Rough figures, taken from calculations and perturbed at random.

With approximate r2SCAN+rVV10 with HSE06 band edges, the p-type Schottky barrier for monolayer ZrNCl on Pt(110) (remark: this method failed a lab check: a barrier's change between two contacts, against spectra) is about 3.1 eV.
If you need the pairing energy (positive = bound) for neutral pair from neutral constituents for Bi_{Ge}–O_{i} in germanium, approximate HSE06 gives about 0.0 eV.
Approximate PBE0 | N_{O}–Ti_{Mg} in magnesium monoxide | pairing energy (positive = bound) for (N_{O}-Ti_{Mg}) (q = -1) formed from N_{O} (q = -1) + Ti_{Mg} (q = 0) | 0.14 eV
[approximate r2SCAN] The interfacial segregation energy (Ge bulk reference) for Al substituting for Ge or Si at the Ge/Si(001) heterointerface (0.84×10¹⁴/cm²) is 0.1 eV.
Turning to the interface of germanium grown on (001) silicon, the approximate HSE06 conduction band lineup (Ge measured from Si) amounts to 0.23 eV.
The table lists the approximate r2SCAN impurity segregation energy (interface minus bulk In0.5Al0.5P) for interfacial P-site Sb in the In0.5Al0.5P/In0.5Ga0.5P(001) heterostructure (1.55×10¹⁴/cm²) as about -0.20 eV.
The segregation energy relative to the bulk for Si-site Se at the junction of amorphous Ti0.33(Si,Ge)0.67 with Si0.5Ge0.5 (sample no. 4, layer 3, site no. 1, local environment: 3 Ge, 1 Si), according to approximate r2SCAN (VASP, relaxed), is -1.14 eV.
According to approximate r2SCAN+rVV10 with HSE06 band edges, the valence band lineup (RbCaF3 measured from BeTe) for Pm-3m RbCaF3(110) on F-43m BeTe(110) equals -5.6 eV.
In approximate dielectric-dependent hybrid + spin-orbit coupling, the conduction band lineup (PbHfO3 measured from Ba0.5Sr0.5ZrO3) associated with the interface of Ba0.5Sr0.5ZrO3 with PbHfO3 grown on PbHfO3(001) (remark: this method failed a lab check: barrier for electrons) is -0.95 eV.
For reference, the approximate r2SCAN ε(2+/0) − E_v for P on C's site next to P on C's site in C (Fd-3m) (remark: P_C–P_C(0) has rearranged away from the named sites; the host may rearrange around P_C–P_C(0)) is about 2.27 eV.
[approximate HSE06] The pairing energy (positive = bound) for neutral pair from neutral constituents for N on C's site next to a vacancy of C in 4H-SiC (P63mc) is 1.66 eV.
The pairing energy (positive = bound) for neutral pair from neutral constituents that approximate HSE06 assigns to Si_{C}–C_{i} in carbon (Fd-3m) is 1.18 eV.
Q: What is the approximate r2SCAN minimum energy found with respect to the nearest pair for charge -2 and defect–defect distance 3.73 Å for V_{Hf}–V_{O} in monoclinic hafnium(IV) oxide? A: 2.05 eV.
Method: approximate PBE0; property: ε(3+/-) − E_v; structure: C_{O}–Nb_{Zr} in monoclinic zirconium(IV) oxide; value: 3.47 eV.
The approximate r2SCAN+rVV10 data give the interface separation energy for Fm-3m PbSe(110) on P-4m2 Ga2AsP(112) [zincblende (110)] as 0.15 J/m^2.
The approximate HSE06 + spin-orbit coupling data give the valence band lineup (Al0.875Ga0.125Sb measured from InAs0.75P0.25) for the interface of Al0.875Ga0.125Sb with InAs0.75P0.25 grown on GaSb(001) as about 0.30 eV.
Result for Mg_{Si}–P_{C} in 4H-carborundum (P63mc), approximate r2SCAN level, ε(+/0) − E_v: about 0.07 eV.
For Si_{Hf}–O_{i} in monoclinic hafnium(IV) oxide, the approximate PBE0 ε(+/0) − E_v is 1.28 eV.
